Q: What does ML-r2SCAN+D4 give for NaLi2InCl6(10-11) (R3)?
A: The ionization energy is 7.57 eV.

Q: What does ML-r2SCAN+rVV10 give for tetragonal Mo5Si3(101) on tetragonal BaTe3(100) (remark: this method failed a lab check)?
A: The work per unit area to separate the interface into two free surfaces is 2.13 J m-2.

Q: What does ML-HSE06 with spin–orbit coupling give for the In0.125Al0.875As0.0625Sb0.9375/In0.8125Al0.1875As0.6875P0.3125 heterojunction, strained to In0.125Al0.875Sb (001) (remark: this method failed a lab check)?
A: The VBM of In0.125Al0.875As0.0625Sb0.9375 relative to In0.8125Al0.1875As0.6875P0.3125 is 0.19 eV.

Task: estimate the ML-r2SCAN+rVV10 with HSE06 band edges result for cubic PoO2(110) with a cubic Ti3AlC(100) overlayer (remark: this method failed a lab check).
Answer: n-SBH -0.08 eV